Estimates, from a fitted model

For each compound: ML-estimated energy of formation [eV/atom]; ML-estimated θ_D [K]; ML-estimated thermal conductivity [W m⁻¹ K⁻¹]
PdAlKCs2Br10 is -1.38 110 0.50
SrMgIn4C2O12 is -2.10 410 2.6
TlSe2 is -0.20 140 0.61
Sn0.3Ca0.7Se is -1.65 260 1.2
Cu2AlTa is -0.19 300 30
Br4HoLi is -2.04 160 0.75
K2ZrAg14Te10 is -0.36 140 0.23
RbIBr2 is -1.12 110 0.50